ML estimates.

With ML-DFT-r2SCAN, we obtain for NbFeSi₂ (No. 55) a density of 6.44 g/cm³. Calculations on KCoHfS₃ (No. 11) with ML-DFT-r2SCAN yield a hole mass (along c) of 5.6 m_e. With ML-DFT-r2SCAN, we obtain for Sr2MnSi2OS6 (P-421m) a largest spin moment within a sphere of 4.18 μB. With ML-r2SCAN+rVV10 shifted to the HSE06 gap, we obtain for C₇H₇ILi₂O₃ (No. 2) an estimated onset above band gap of 0.069 eV. Calculations on Ca10In3Ag6Ru3 (Fm-3m) with ML-DFT-r2SCAN yield an interband ε2 (1.25 eV) of 27.6. Calculations on Sr₂Pd₂AuAl (No. 72) with ML-DFT-r2SCAN yield a unscreened plasma energy of free electrons of 3.99 eV. Calculations on the cubic ThO₂(111)/cubic CaO(100) interface with ML-r2SCAN+rVV10 yield an interface dipole of 0.92 eV. Calculations on Hf₁₀B₉Sb₆As₁₁Pt₃₀ (No. 8) with ML-DFT-r2SCAN yield a reflectance (633 nm) of 51.5 %.